Estimated by a model fitted to DFT

monoclinic CoGe(110) on top of hexagonal ZrB$_2$(11-20) | ML-r2SCAN+rVV10 | ideal work of separation: 4.25 J/m^2
hexagonal Co(10-10) on top of monoclinic Y$_2$S$_3$(10-1) | ML-r2SCAN+rVV10 (remark: this method failed a lab check: work of separation) | ideal work of separation: 1.47 J/m^2
cubic LaTe(100) on top of hexagonal BeO(10-10) | ML-r2SCAN+rVV10 (remark: this method failed a lab check: work of separation) | ideal work of separation: 0.92 J/m^2
β-Mo$_2$N(100) on top of CaCu5-type ThIr$_5$(10-10) | ML-r2SCAN+rVV10 | ideal work of separation: 4.08 J/m^2